{"compound": "Na4InF7", "space_group": "P-1", "method": "ML-DFT-r2SCAN", "θ_Debye [K]": 362}
{"compound": "PbBeO3", "space_group": "C2/c", "method": "ML-DFT-r2SCAN", "θ_Debye [K]": 432}
{"compound": "MgCuTiSi", "space_group": "P4/nmm", "method": "ML-DFT-r2SCAN", "θ_Debye [K]": 481}
{"compound": "Al3Co9B", "space_group": "P-3m1", "method": "ML-DFT-r2SCAN", "θ_Debye [K]": 501}
{"compound": "InRh4Ca2Ge3", "space_group": "P-4m2", "method": "ML-DFT-r2SCAN", "θ_Debye [K]": 282}
{"compound": "Zr2MnSn", "space_group": "Fm-3m", "method": "ML-DFT-r2SCAN", "θ_Debye [K]": 247}
{"compound": "V2La6Te3Se", "space_group": "C2/m", "method": "ML-r2SCAN+rVV10", "θ_Debye [K]": 229}
{"compound": "Mn3Fe2SO7", "space_group": "C2/m", "method": "ML-r2SCAN+U", "θ_Debye [K]": 455}
{"compound": "Ti6InBi", "space_group": "P4/mmm", "method": "ML-DFT-r2SCAN", "θ_Debye [K]": 347}
{"compound": "Ta2GaAu2Se4", "space_group": "P3m1", "method": "ML-r2SCAN+rVV10", "θ_Debye [K]": 199}
{"compound": "Rh5S4", "space_group": "I4/m", "method": "ML-DFT-r2SCAN", "θ_Debye [K]": 392}
{"compound": "HfMnAgS4", "space_group": "Imma", "method": "ML-DFT-r2SCAN", "θ_Debye [K]": 236}
{"compound": "Ga5Pd2La4", "space_group": "P2/m", "method": "ML-DFT-r2SCAN", "θ_Debye [K]": 201}
{"compound": "Mg2In9Ge", "space_group": "P4/mmm", "method": "ML-DFT-r2SCAN", "θ_Debye [K]": 118}
{"compound": "Ga2Zr", "space_group": "I4/mmm", "method": "ML-DFT-r2SCAN", "θ_Debye [K]": 384}
{"compound": "GaIn3Rh3", "space_group": "R-3m", "method": "ML-DFT-r2SCAN", "θ_Debye [K]": 292}
{"compound": "YSnMg2Ba", "space_group": "I4mm", "method": "ML-DFT-r2SCAN", "θ_Debye [K]": 259}
{"compound": "Bi8CuAu3", "space_group": "R-3", "method": "ML-DFT-r2SCAN", "θ_Debye [K]": 131}
{"compound": "ZnBeDy2Na2Te6", "space_group": "Fdd2", "method": "ML-r2SCAN+rVV10", "θ_Debye [K]": 187}
{"compound": "AuY2C10", "space_group": "Pbam", "method": "ML-DFT-r2SCAN", "θ_Debye [K]": 556}
{"compound": "BiCr", "space_group": "P6_3/mmc", "method": "ML-DFT-r2SCAN", "θ_Debye [K]": 214}
{"compound": "AgAt5Bi", "space_group": "P4/mmm", "method": "ML-DFT-r2SCAN", "θ_Debye [K]": 102}
{"compound": "Ir7FeCr", "space_group": "P-62m", "method": "ML-DFT-r2SCAN", "θ_Debye [K]": 409}
{"compound": "Mn3Th7", "space_group": "P6_3mc", "method": "ML-DFT-r2SCAN", "θ_Debye [K]": 161}
{"compound": "Mn5Rh3Ba2", "space_group": "C2", "method": "ML-DFT-r2SCAN", "θ_Debye [K]": 236}
{"compound": "Ca2InGe", "space_group": "P21/m", "method": "ML-DFT-r2SCAN", "θ_Debye [K]": 300}
{"compound": "CrRuB", "space_group": "Pbca", "method": "ML-DFT-r2SCAN", "θ_Debye [K]": 617}
{"compound": "Pt2Pd15Al2Nd", "space_group": "P4/nmm", "method": "ML-DFT-r2SCAN", "θ_Debye [K]": 280}
{"compound": "In2Rh4Sc3", "space_group": "P-3m1", "method": "ML-DFT-r2SCAN", "θ_Debye [K]": 331}
{"compound": "Fe5Cu2Y", "space_group": "Immm", "method": "ML-DFT-r2SCAN", "θ_Debye [K]": 383}
{"compound": "francium fluoride", "space_group": "Fm-3m", "method": "ML-DFT-r2SCAN", "θ_Debye [K]": 130}
{"compound": "Ba8RhSi2Au", "space_group": "P2/m", "method": "ML-DFT-r2SCAN", "θ_Debye [K]": 125}